# Values estimated by a neural network for real and hypothetical materials (not first-principles results)

[ML-r2SCAN shifted to the HSE06 gap] trigonal K₃Gd(BO₃)₂ (space group P3̄m1, no. 164): Δn at 589 nm = 0.03
[ML-r2SCAN shifted to the HSE06 gap] monoclinic Ta₃AsO₉ (space group Cc, no. 9): Δn at 589 nm = 0.08
[ML-r2SCAN shifted to the HSE06 gap] orthorhombic NaLiTa₂O₆ (space group Cmcm, no. 63): Δn at 589 nm = 0.025
[ML-r2SCAN+rVV10 shifted to the HSE06 gap] triclinic C₁₀H₁₈Rb₃N₄O₁₆P₄ (space group P1̄, no. 2): Δn at 589 nm = 0.12